Estimated by a model fitted to DFT

At the ML-predicted r2SCAN level, the hydrogen–vacancy pair moving on the carbon sublattice in 3C-silicon carbide (1+ charge state) shows a migration barrier of 3.08 eV.
According to ML-predicted r2SCAN, Mo migration by the interstitial mechanism in TiO2 (P42/mnm) (rutile, charge +4) has a migration barrier of 1.52 eV.
According to ML-r2SCAN, migration of the iron interstitial in tetragonal zirconium dioxide (1+ charge state) has a migration barrier of 1.45 eV.
According to estimated HSE06, migration of the tungsten interstitial in ordered zinc blende In0.5Ga0.5As (4+ charge state) has a migration barrier of 1.5 eV.
According to ML-r2SCAN, Pd migration by the interstitial mechanism in Si3N4 (P63/m) (β-phase, charge +2) has a migration barrier of 0.39 eV.
At the ML-predicted r2SCAN level, migration of the arsenic interstitial in rutile germania (1- charge state) shows a migration barrier of 0.94 eV.
At the ML-HSE06 level, Sb migration by the interstitial mechanism in C (Fd-3m) (diamond-cubic, charge +1) shows a migration barrier of 5.82 eV.
According to surrogate r2SCAN, migration of the manganese interstitial in germanium (Ge) (2+ charge state) has a migration barrier of 0.51 eV.
At the estimated r2SCAN level, the tellurium–vacancy pair moving on the oxygen sublattice in polar orthorhombic hafnia (neutral charge state) shows a migration barrier of 3.24 eV.
At the surrogate r2SCAN level, the tantalum–vacancy pair moving on the boron sublattice in zinc blende boron arsenide (3- charge state) shows a migration barrier of 3.78 eV.
According to ML-predicted r2SCAN, C migration by the interstitial mechanism in ZrSiO4 (I41/amd) (zircon-type, charge -2) has a migration barrier of 1.48 eV.
According to ML-predicted r2SCAN, the carbon–vacancy pair moving on the silicon sublattice in C54 titanium disilicide has a migration barrier of 1.04 eV.
According to surrogate HSE06, Ru migration by the interstitial mechanism in AlAs (F-43m) (zinc-blende, charge +4) has a migration barrier of 1.92 eV.
At the ML-r2SCAN level, migration of the chromium interstitial in orthorhombic yttrium trifluoride (2+ charge state) shows a migration barrier of 1.6 eV.
At the ML-estimated r2SCAN level, the tungsten–vacancy pair moving on the aluminum sublattice in θ-aluminum oxide (2- charge state) shows a migration barrier of 3.09 eV.
At the ML-predicted HSE06 level, migration of the nitrogen interstitial in cadmium telluride (CdTe) (neutral charge state) shows a migration barrier of 0.92 eV.